Read every value below as a machine-learned estimate of what the stated method would give, not as a calculation or measurement. Some random noise has been added.

We report the ML-estimated r2SCAN+rVV10 relaxed separation energy per unit area for Nb(110) bonded to Ti-ended Mn5Si3-type Ti5Si3(0001) with 4.9 atoms/nm² of Ti in between (remark: this method has passed no lab check, and failed one on pairs that react) as 4.0 J/m².
If ML-estimated r2SCAN is used for a layer of Cd(0001) on a substrate of FeSi-type RhSi(001) with an amount of N equivalent to 0.27 ML sandwiched between them (remark: not checked against measurements), the resulting film-substrate work of separation (including relaxation, with the impurity remaining on the surface where it is more stable) is 0.79 J/m².
With the ML-estimated r2SCAN+rVV10 functional, the relaxed work of separation for a film of Y(0001) on Mo-ended CuAl2-type Mo2B(001) with 0.75 ML of P at the interface (remark: this method has passed no lab check, and failed one on pairs that react) works out to 3.1 J/m².
Using ML-estimated r2SCAN+rVV10, we find that the separation energy per unit area (after relaxation, impurity kept on the side that minimizes the energy) for Cd(0001)/CaO(110) (rock salt structure) with F at a dose of 1.1e15 cm^-2 between film and substrate (remark: this method failed a lab check: a work of adhesion's change between two substrates) is 2.51 J/m².
Applied to Rh(111) on Pt-ended PtCoO2(0001) (delafossite structure) with Zr at an areal density of 4.2 nm^-2 trapped beneath the film (remark: not checked against measurements), ML-estimated r2SCAN gives the relaxed film-substrate work of separation as 3.9 J/m².
As for the interface between Rh(001) and PdCoO2(01-12) (delafossite structure) containing Si impurities at 8.1e14 cm⁻² (remark: this method has passed no lab check, and failed one on pairs that react), the relaxed interfacial work of separation with ML-estimated r2SCAN+rVV10 comes out at about 3.0 J/m².
ML-estimated r2SCAN | AlN(10-10) (wurtzite structure) covered first with C at 1.50 monolayer coverage and then with Bi(0001) (remark: not checked against measurements) | interfacial work of separation | 0.43 J/m²
Going by ML-estimated r2SCAN+rVV10, the relaxed separation work for the Mo(110)/ZrO2(210) (polar orthorhombic hafnia structure) junction incorporating Si at 3/4 monolayer coverage (remark: this method failed a lab check: a work of adhesion's change between two substrates) should be 1.3 J/m2.
As for fluorite-type CoSi2(110) coated with Sb(0001), with 10.0 atoms/nm² of H at the boundary (remark: not checked against measurements), the relaxed separation work with ML-estimated r2SCAN comes out at 0.16 J/m2.
With exchange and correlation described by ML-estimated r2SCAN+rVV10, the film-substrate work of separation (including relaxation, with the impurity remaining on the surface where it is more stable) for a film of W(110) on orthorhombic perovskite-type CaZrO3(001) with O at a dose of 8.7e14 cm^-2 at the interface (remark: this method failed a lab check: a work of adhesion's change between two substrates) is 1.8 J/m².
For Au(001) on ZrO2(210) (polar orthorhombic hafnia structure) with F at a coverage of 0.18 ML trapped beneath the film (remark: this method failed a lab check: a work of adhesion's change between two substrates), the ML-estimated r2SCAN+rVV10 relaxed work of separation is 1.45 J/m2.
Our ML-estimated r2SCAN estimate of the work of separation after relaxation for the Ir(111)-on-corundum-type In2O3(0001) interface carrying O at 5.1 atoms per nm² (remark: not checked against measurements) is 0.1 J/m².
If ML-estimated r2SCAN+rVV10 is used for an interface holding Mg at a coverage of 1 ML between Al(001) and Mo2C(110) (ζ-Fe2N structure) (remark: this method has passed no lab check, and failed one on pairs that react), the resulting impurity-modified work of separation is 1.85 J/m².
The ML-estimated r2SCAN prediction for the relaxed separation work (lower of the values for leaving the impurity on the film or on the substrate) of Co(0001) on Li3PO4(110) (lithiophosphate structure) with 6.5e14 atoms/cm² of O trapped beneath the film (remark: not checked against measurements) is 0.4 J/m2.
ML-estimated r2SCAN+rVV10 relaxed interfacial work of separation for Zn(0001)/rhombohedral trifluoride-type AlF3(11-20) with P at an areal density of 4.3 nm^-2 between film and substrate (remark: this method failed a lab check: a work of adhesion's change between two substrates): about 0.4 J/m².
The value we adopt for the ML-estimated r2SCAN relaxed work of separation of the interface between Pd(001) and tugarinovite-type MoO2(100) containing Mg at a coverage of 0.75 ML (remark: not checked against measurements) is 1.5 J/m².
Turning to the Au(111)/VC(001) (rock salt structure) junction incorporating a sheet density of 1.4e15 H atoms per cm² (remark: this method has passed no lab check, and failed one on pairs that react), the ML-estimated r2SCAN+rVV10 relaxed separation work amounts to 0.69 J/m2.
Entry for the NiAl(110)/WSi-ended W5Si3-type W5Si3(110) interface with F at a coverage of 0.58 ML (remark: not checked against measurements): ML-estimated r2SCAN interfacial work of separation = about 0.2 J/m².
